# Properties predicted by machine learning for real and hypothetical materials

monoclinic AmCuLiO4P (space group C2) | ML-HSE06 hybrid DFT | predicted energy band gap 2.0 eV
orthorhombic scandium niobate (space group Fmmm), for T = 300 K | ML-r2SCAN meta-GGA | lattice contribution to thermal conductivity in the isotopically pure limit 7 W/mK
triclinic Au3Lu3Nb2Ni12Ta2 (space group P1), (100)-oriented surface | ML-RPBE | RPBE ΔE_ads(*N) -0.8 eV
monoclinic La6MgO18Ti2Y3 (space group C2/c) | ML-r²SCAN+U | electron effective mass m* 6 m_e
triclinic hafnium pyroarsenate (space group P-1), (-112)-oriented surface, from the bulk band edges | ML-r2SCAN meta-GGA | ionization energy 9.0 eV
interface of KNbO3 with LaAlO3, coherently strained to (001)-oriented SrTiO3 | an ML model of a dielectric-dependent hybrid + SOC (remark: this method failed a lab check) | valence-band edge of KNbO3 above that of LaAlO3 0.0 eV
hexagonal GeO2Ti (space group P63/mmc), neutral missing O atom, O-rich regime | ML-r2SCAN meta-GGA | formation energy E_f 4.6 eV
Pm-3m KMgH3(100) on Pm-3m BaSnO3(100) | ML-r²SCAN+rVV10 (remark: this method failed a lab check) | work of separation per unit area 1.6 J m-2
interface of Cd0.0625Mg0.9375Se0.5Te0.5 with InPSb (Sb content 43.75%), coherently strained to (001)-oriented InP | ML-HSE06 + SOC (remark: this method failed a lab check) | conduction-band edge of InP0.5625Sb0.4375 above that of Cd0.0625Mg0.9375Se0.5Te0.5 -0.8 eV
monoclinic O9V3Y (space group C2/c), Y antisite on the vanadium site, Δμ at the growth limit of lowest defect ΔH_f | ML-r²SCAN with HSE06 band edges (remark: further charges may be stable) | defect formation enthalpy with the Fermi energy at midgap 4.2 eV
amorphous SiO2/HfO2 with an oxide layer of 50% Pr and 50% Nb | ML-r2SCAN meta-GGA (remark: a learned potential made the glass; this method failed a lab check; the HfO2 is largely crystalline) | change in threshold voltage -0.34 V
rhombohedral Rh36Sn23Ti (space group R3) | ML-r2SCAN meta-GGA | bulk modulus 164 GPa
trigonal Br24Cu3In3La7Os (space group P3m1) | ML-r²SCAN+rVV10 | E_f -1.6 eV atom⁻¹
RhPdInGa (space group F-43m) | ML-r2SCAN meta-GGA | E_f -0.5 eV atom⁻¹
a-Ge0.17Si0.83 | ML-HSE06 hybrid DFT (remark: a learned potential made the glass) | predicted E_gap (excl. tail states) 2.0 eV
I4/mmm Cs2HgO2(110) grown on Pm-3m SrTiO3(110) | ML-r²SCAN+rVV10 with HSE06 band edges | valence-band edge of Cs2HgO2 above that of SrTiO3 0.7 eV